Estimates, from a fitted model

Table. ML-estimated lattice constant a [nm].
rhombohedral Cl6Cs3KMg (R-3c) | 1.162
tetragonal Li3B3Au2 (P4_2/nnm) | 0.5645
tetragonal Ce(FeSn)2 (I4/mmm) | 0.4281
tetragonal TbNb2B2 (P4/mbm) | 0.5235
hexagonal Ge0.05Mn0.95Sb0.968 (P6_3/mmc) | 0.4500
rhombohedral ErRuAl4Ge2 (R-3m) | 0.4096
hexagonal Pr7Sc5Pd9 (P-6) | 0.859
tetragonal Hg2AgMo (P4/mmm) | 0.3557
hexagonal NiMn0.87Co0.13Ge (P6_3/mmc) | 0.4336
cubic K3Sb6N11 (P2_13) | 0.982
rhombohedral ScOH (R-3m) | 0.3775
tetragonal CaCo1.085Ni0.785Sb1.9As0.1 (I4/mmm) | 0.4859
K2LiFeH6 (R-3m) | 0.706
TePd0.93Pb0.07 (Fm-3m) | 0.637
rhombohedral Zn2FeTaO6 (R3c) | 0.5118
cubic GdInSe2 (Fm-3m) | 0.4821